About these data: all values are estimated by a machine-learned model of the named method and are neither calculated nor measured. Some random noise has been added.

In the ML-predicted r2SCAN description of an extra Zr atom between lattice sites at the interface between Os and Si(001) (remark: an idealized interface), the dopant segregation energy is -2.6 eV.
In the ML-predicted r2SCAN description of one O atom in an interstitial position placed at the Er (hcp)-on-SiGe(001) interface (remark: an idealized interface), the interface segregation energy (lowest-energy interface site minus semiconductor bulk site) is -3.5 eV.
ML-predicted r2SCAN puts the bulk-to-interface transfer energy (dopant energy at the best interface site minus that in the semiconductor) for interstitial Co at the interface of V3Sn on Si(111) (remark: an idealized interface) at -2.2 eV.
Within the ML-predicted r2SCAN approximation, the dopant segregation energy (best interface site relative to the semiconductor interior, negative if the interface is preferred) for an interstitial Zr atom at the Si(111) face beneath a layer of Y5Ge3 (remark: an idealized interface) takes the value about -1.89 eV.
Entry for the Mn interstitial in the interfacial region of Pd5B2/Si(111) (remark: an idealized interface): ML-predicted r2SCAN segregation energy (final minus initial energy as the dopant leaves the semiconductor interior for the best interface site) = about -1.57 eV.
Result for P on a host lattice site at the plane of contact between Na and Si(110) (remark: an idealized interface), ML-predicted r2SCAN level, best-site segregation energy: about -1.34 eV.
We report the ML-predicted r2SCAN interface segregation energy (lowest-energy interface site minus semiconductor bulk site) for substitutional N at the buried interface of amorphous Al2Mg2O5-covered Si(001) (remark: an idealized interface; a learned potential made the glass) as -1.5 eV.
